Estimates from a network trained on simulations (not calculations).

[ML-RPBE] Ta7PdB8 (Pmmn), (101) surface: OH adsorption energy (RPBE) = -1.32 eV
[ML-r²SCAN] titanium in hexagonal close-packed cobalt at 500 K: grain-boundary segregation free energy ΔG_seg = -0.32 eV
[ML-r²SCAN] crystalline RuTc/HfO₂ gate stack, with 7 O/nm² at the interface (remark: a learned potential made the glass; this method failed a lab check): metal gate effective work function = 5.20 eV
[ML-r²SCAN] CaAg2GaAl (Imm2), (110) surface: γ_surf = 0.93 J/m²
[ML-r²SCAN] La₂YRh₂ (P4/mbm): formation energy per atom = -0.65 eV atom⁻¹
[ML-r²SCAN] glassy SiB₀.₁₂₄ (remark: a learned potential made the glass): formation energy per atom (E_form) = 0.26 eV atom⁻¹
[ML-r2SCAN+rVV10 with HSE06 band edges] YF₃(101) grown on RbHoSe₂(10-14) (remark: 4f levels left out): barrier height for holes going from YF₃ to RbHoSe₂ = -5.85 eV
[ML-r2SCAN+rVV10 with HSE06 band edges] CaTe(100) grown on MnS(100): barrier height for holes going from CaTe to MnS = 0.47 eV
[ML-HSE] MnB₂O₄ (Fd-3m), O-site vacancy (remark: further charges may be stable): trap level E_t − E_v (1+/0) = 2.53 eV
[ML-r²SCAN] BaTi₉C₆O₆ (C2/m): formation energy per atom = -2.03 eV atom⁻¹
[ML-HSE] dimagnesium silicide (Fm-3m), Cu interstitial (remark: further charges may be stable): trap level E_t − E_v (1+/0) = 0.52 eV
[ML-r2SCAN+rVV10] Cs₃ScSb₂ (Ibam): hole effective mass = 0.69 m_0